Estimated by a model fitted to DFT

When interstitially diffusing Ni carrying total charge +2 in ZrO2 (tetragonal) is calculated with surrogate r2SCAN, the kinetic barrier to long-range diffusion is 2.28 eV. We ran estimated HSE06 on the +2 state of Mo_int in GeO2 (α-quartz) and found that its activation energy for migration is 1.11 eV. We ran surrogate r2SCAN on vacancy-mediated Y_Ta (V_Ta partner) in Ta [Im-3m] (bcc) and found that its rate-limiting migration barrier is 1.06 eV. We ran surrogate HSE06 on Ba on Hf's site next to Fe on Hf's site in monoclinic HfO2 and found that its stabilization energy of the pair in Ba_Hf(-2) + Fe_Hf(-1) → Ba_Hf–Fe_Hf(-3) is 0.07 eV.